# Machine-learning estimates for real and hypothetical materials

1. Co3Fe(PO4)4 in Pm, No. 6: ML-r²SCAN+U transverse sound speed 3.8 km/s
2. Rb2TcBrH5 in P-3, No. 147: ML-r²SCAN+rVV10 shifted to the HSE06 gap refractive index at 589 nm (across c) 1.8